# Approximate values from a learned model

Crystal  Space group  System  Functional  Remark  Result
ZnBe4Te5  Cmc21  interstitial Ni  an ML model of the study of a defect (r²SCAN, against HSE06's band edges)  further charges may be stable  mid-gap defect formation energy in the most favourable chemical-potential limit 1.70 eV
Cd2GeSiP4  #82  hydrogen interstitial (H_{i}), in the growth that favours it most  ML-r²SCAN with HSE06 band edges  further charges may be stable  midgap formation energy 1.58 eV
KCaWReO8  I41/a  interstitial Re, in the growth that favours it most  ML-r²SCAN with HSE06 band edges  further charges may be stable  midgap formation energy 2.99 eV
aluminium niobate  #12  hafnium atom occupying a niobium lattice site (Hf_{Nb}), in the growth that favours it most  ML-r²SCAN with HSE06 band edges  further charges may be stable  midgap formation energy 0.29 eV
C13H18N2O7  #1  interstitial oxygen (O_{i}), in the growth that favours it most  ML-r²SCAN with HSE06 band edges  further charges may be stable  midgap formation energy 1.77 eV
BaGa2Ti2O8  P21/c  K on Ba's site, in the growth that favours it most  ML-r²SCAN with HSE06 band edges  further charges may be stable  midgap formation energy 0.51 eV
ZnCe2BaS5  #140  sulfur vacancy (V_{S}), in the growth that favours it most  ML-r²SCAN with HSE06 band edges  further charges may be stable  midgap formation energy 0.96 eV
MgV2O6  Pbcn  Si on V's site, in the growth that favours it most  ML-r²SCAN with HSE06 band edges  further charges may be stable  midgap formation energy 2.08 eV
bismuth metasilicate  #36  indium atom occupying a silicon lattice site (In_{Si}), in the growth that favours it most  ML-r²SCAN with HSE06 band edges  further charges may be stable  midgap formation energy 0.90 eV
TiCa4N4  #2  oxygen atom occupying a nitrogen lattice site (O_{N}), in the growth that favours it most  ML-r²SCAN with HSE06 band edges  further charges may be stable  midgap formation energy -0.36 eV
Ga5Bi3O12  #230  tellurium atom occupying an oxygen lattice site (Te_{O}), in the growth that favours it most  ML-r²SCAN with HSE06 band edges  further charges may be stable  midgap formation energy 4.94 eV
Ba3HfF10  Cmcm  interstitial Ba, in the growth that favours it most  ML-r²SCAN with HSE06 band edges  further charges may be stable  midgap formation energy 0.79 eV